Surrogate-model predictions

When Pt on Si's site next to interstitial vanadium (V, which isn't a vacancy) in diamond cubic Si (space group Fd-3m) is calculated with ML-predicted HSE06, the binding energy of the complex for (Pt_Si-vanadium_i)⁺¹ from Pt_Si⁰ + vanadium_i⁺¹ (positive = bound) is 1.24 eV.
We ran ML-predicted HSE06 on substitutional P on the Sb site and the Cl interstitial side by side in zinc-blende GaSb (space group F-43m) and found that its binding energy (positive if they attract) (Fermi level at mid-gap) is 0.44 eV.
When a complex of one H atom in an interstitial position and one Sc atom in place of a host Mg atom at nearest-neighbour separation in rock-salt MgO is calculated with ML-predicted HSE06, the energy gain upon Sc_Mg(+1) + H_i(+1) → Sc_Mg–H_i(+2) is -0.45 eV.
We ran surrogate HSE06 on a nearest-neighbor pair of a Zn atom occupying a La site and a F atom occupying an O site in hexagonal La2O3 (space group P-3m1) and found that its complex binding energy with E_F at mid-gap is 0.48 eV.
We ran ML-estimated HSE06 on interstitial Be next to a Co_i interstitial in h-BN and found that its binding energy of the complex formed via Be_i(+2) + Co_i(+1) → Be_i–Co_i(+3) is -1.73 eV.
When the P_Ge-S_Ge pair in SiGe, ordered as zinc blende (the real alloy is random) is calculated with ML-estimated HSE06, the binding energy, neutral complex from neutral partners is 0.46 eV.
When the first-neighbour pair formed by W occupying one Cd site and one Mn atom in an interstitial position in zinc-blende CdTe (space group F-43m) is calculated with surrogate HSE06, the charge-conserving binding energy for W_Cd(+1) + Mn_i(+1) → W_Cd–Mn_i(+2) is 0.1 eV.
When the V_Al defect as a nearest neighbour of Na occupying one Al site in zinc-blende AlAs is calculated with estimated HSE06, the binding energy, neutral complex from neutral partners is 1.26 eV.
When Hf on Ti's site next to Se on O's site in anatase TiO2 is calculated with surrogate HSE06, the fixed-charge binding energy for Hf_Ti(0) + Se_O(0) → Hf_Ti–Se_O(0) is -0.2 eV.
We ran ML-predicted HSE06 on the nearest-neighbour configuration of Si occupying one As site and Hf occupying one Ga site in ZB GaAs and found that its fixed-charge binding energy (q = 0) is 0.41 eV.
When B on Si's site next to Mg on Si's site in 4H-SiC is calculated with surrogate HSE06, the binding energy of the +1 complex is 0.71 eV.
We ran ML-predicted HSE06 on Cl on O's site next to interstitial Li in monoclinic ZrO2 and found that its binding energy (positive if they attract) (Cl_O(0) + Li_i(+1) → Cl_O–Li_i(+1)) is 0.18 eV.
When a Sb_Zr substitution beside La at a Hf site in HfZrO4 (space group Pc) (an ordered alloy) is calculated with ML-estimated HSE06, the stabilization energy of the pair in La_Hf(+1) + Sb_Zr(+1) → La_Hf–Sb_Zr(+2) is 0.06 eV.
We ran ML-predicted HSE06 on the Be_Ga-Mn_i complex in monoclinic Ga2O3 and found that its binding energy (positive if they attract) (between neutral defects) is 3.45 eV.
We ran ML-predicted HSE06 on the Li_Sn-Sb_Sn complex in rutile SnO2 and found that its energy released by the reaction Li_Sn(-2) + Sb_Sn(+1) → Li_Sn–Sb_Sn(-1) is 1.16 eV.
We ran ML-HSE06 on the N_As-Na_i pair in cubic BAs and found that its binding energy for all-neutral constituents is 1.06 eV.
When a Cr interstitial beside Na on the Zn site in wurtzite ZnO is calculated with surrogate HSE06, the E_B (neutral) is 3.23 eV.
We ran ML-predicted HSE06 on B at a site normally held by Al as a nearest neighbour of the As-on-Al substitution in theta-Al2O3 and found that its binding energy in the neutral charge state is 0.36 eV.
We ran ML-predicted HSE06 on B on Y's site next to Nb on Y's site in bixbyite Y2O3 and found that its binding energy, neutral complex from neutral partners is 0.67 eV.
When a nearest-neighbor pair of an yttrium atom occupying a hafnium site and substitutional oxygen on the hafnium sublattice in polar orthorhombic HfO2 is calculated with estimated HSE06, the binding energy of the neutral pair is 1.51 eV.
When Al on In's site next to Nb on Ga's site in CuAu-I ordered InGaAs2 (space group P-4m2) (an ordered alloy) is calculated with ML-estimated HSE06, the binding energy associated with Al_In(0) + Nb_Ga(+2) → Al_In–Nb_Ga(+2) is -0.06 eV.
We ran ML-predicted HSE06 on Na on In's site next to W on In's site in zinc-blende InP and found that its pair binding energy for a Fermi level at the valence band's top is 1.26 eV.
When the As_Mo-Mo_i pair in bulk 2H-MoS2 is calculated with estimated HSE06, the binding energy (positive if they attract) (Fermi level at the valence band's top) is 1.23 eV.
When O on N's site next to S on N's site in β-Si3N4 is calculated with ML-predicted HSE06, the stabilization energy of the pair in O_N(-1) + S_N(+1) → O_N–S_N(0) is 1.32 eV.